Rough figures, taken from calculations and perturbed at random

crystal & symmetry & case & theory & remark & result \\
\hline
wurtzite ZnO & P63mc & Al on Zn's site next to Na on Zn's site & approximate HSE & a level of Na_Zn may be missing & binding energy (positive if they attract) (Al_Zn(+1) + Na_Zn(-1) → Al_Zn–Na_Zn(0)) 0.49 eV \\
4H-SiC & - & (Ga$_{Si}$ + As$_{Si}$) complex & approximate HSE & - & binding energy (positive if they attract) (Fermi level at mid-gap) 0.78 eV \\
m-HfO$_2$ & - & (Va$_{O}$ + Sr$_{Hf}$) complex & approximate HSE & the host may rearrange around Sr_Hf(0) & binding energy (positive if they attract) (between neutral defects) 7.17 eV \\
HfZrO$_4$ & Pc, no. 7 & (Y$_{Hf}$ + Al$_{Zr}$) complex, ordered alloy & approximate HSE & - & binding energy (positive if they attract) (Al_Zr(-1) + Y_Hf(-1) → Al_Zr–Y_Hf(-2)) -0.07 eV \\
2H-WSe$_2$ & - & (Va$_{Se}$ + Cl$_{Se}$) complex & approximate HSE & - & binding energy (positive if they attract) (Cl_Se(+1) + v_Se(0) → Cl_Se–v_Se(+1)) -0.24 eV \\
wurtzite AlN & P6$_3$mc, no. 186 & (N$_{i}$ + Hf$_{Al}$) complex & approximate HSE & - & binding energy (positive if they attract) (Hf_Al(+1) + N_i(+1) → Hf_Al–N_i(+2)) -0.79 eV \\
diamond cubic Si & Fd-3m & Sn on Si's site next to interstitial Cu & approximate HSE & - & binding energy (positive if they attract) (Fermi level at mid-gap) 0.07 eV \\
corundum (Al$_2$O$_3$) & - & (Cl$_{O}$ + C$_{Al}$) complex & approximate HSE & C_Al–Cl_O can rearrange into a lower defect & binding energy (positive if they attract) (between neutral defects) 4.69 eV \\
beta-Ga2O3 & C2/m & Li on Ga's site next to S on O's site & approximate HSE & Li_Ga–S_O(+4) has rearranged away from the named sites & binding energy (positive if they attract) (Fermi level at mid-gap) 2.48 eV \\
α-quartz SiO2 & P3221 & Al on Si's site next to Sn on Si's site & approximate HSE & some electrons of Al_Si–Sn_Si(-2) may be the host's own & binding energy (positive if they attract) (Al_Si(-1) + Sn_Si(-1) → Al_Si–Sn_Si(-2)) -0.9 eV \\
wurtzite GaN & P6$_3$mc, no. 186 & (P$_{N}$ + Ca$_{Ga}$) complex & approximate HSE & Ca_Ga–P_N can rearrange into a lower defect & binding energy (positive if they attract) (Ca_Ga(0) + P_N(0) → Ca_Ga–P_N(0)) -0.19 eV \\
BN & F-43m & Be on B's site next to a vacancy of B & approximate HSE & Be_B–v_B can rearrange into a lower defect & binding energy (positive if they attract) (Be_B(-1) + v_B(0) → Be_B–v_B(-1)) 0.23 eV \\
zinc-blende GaAs & - & (O$_{As}$ + N$_{As}$) complex & approximate HSE & the host may rearrange around N_As–O_As(-1); the host may rearrange around O_As(-1) & binding energy (positive if they attract) (N_As(0) + O_As(-1) → N_As–O_As(-1)) 0.51 eV \\
diamond (C) & - & (C$_{i}$ + Mg$_{C}$) complex & approximate HSE & Mg_C–C_i(+1) has rearranged away from the named sites & binding energy (positive if they attract) (Mg_C(+1) + C_i(0) → Mg_C–C_i(+1)) 6.49 eV \\
monoclinic ZrO$_2$ & - & (Ca$_{Zr}$ + C$_{O}$) complex & approximate HSE & - & binding energy (positive if they attract) (C_O(0) + Ca_Zr(-2) → C_O–Ca_Zr(-2)) 0.08 eV \\
bixbyite In$_2$O$_3$ & - & (F$_{i}$ + Sn$_{In}$) complex & approximate HSE & Sn_In–F_i(+1) is lower with its parts further apart; F_i can rearrange into a lower defect & binding energy (positive if they attract) (Sn_In(+1) + F_i(0) → Sn_In–F_i(+1)) 0.09 eV \\
2H-MoS$_2$ & P6$_3$/mmc, no. 194 & (Va$_{Mo}$ + P$_{S}$) complex & approximate HSE & P_S–v_Mo(0) can rearrange into a lower defect; P_S–v_Mo can rearrange into a lower defect & binding energy (positive if they attract) (P_S(-1) + v_Mo(0) + h⁺ → P_S–v_Mo(0)) 1.97 eV \\
ZnTe & F-43m, no. 216 & (Va$_{Zn}$ + Cl$_{Te}$) complex & approximate HSE & - & binding energy (positive if they attract) (between neutral defects) 2.38 eV \\
CuAu-I ordered InGaAs2 & P-4m2 & S on As's site next to Si on Ga's site, an ordered alloy & approximate HSE & - & binding energy (positive if they attract) (between neutral defects) -0.36 eV \\
ZB InP & - & (Va$_{In}$ + Se$_{P}$) complex & approximate HSE & Se_P–v_In(+1) can rearrange into a lower defect; Se_P–v_In can rearrange into a lower defect; v_In(0) can rearrange into a lower defect; the host may rearrange around v_In(0); v_In can rearrange into a lower defect & binding energy (positive if they attract) (Fermi level at the valence band's top) 0.41 eV \\
zinc-blende GaP & - & (N$_{P}$ + Mg$_{Ga}$) complex & approximate HSE & - & binding energy (positive if they attract) (Mg_Ga(-1) + N_P(0) → Mg_Ga–N_P(-1)) 0.48 eV \\
zinc-blende CdTe & - & (Va$_{Cd}$ + Br$_{Te}$) complex & approximate HSE & - & binding energy (positive if they attract) (between neutral defects) 1.69 eV \\
rhombohedral LaAlO3 & R-3c & Ca on La's site next to F on O's site & approximate HSE & - & binding energy (positive if they attract) (Ca_La(-1) + F_O(+1) → Ca_La–F_O(0)) 0.46 eV \\
hexagonal La$_2$O$_3$ & - & (Si$_{La}$ + Ge$_{La}$) complex & approximate HSE & some electrons of Ge_La–Si_La(-4) may be the host's own; Ge_La–Si_La(-4) may not be converged; the host may rearrange around Ge_La–Si_La(-4) & binding energy (positive if they attract) (Ge_La(-3) + Si_La(-1) → Ge_La–Si_La(-4)) -0.97 eV \\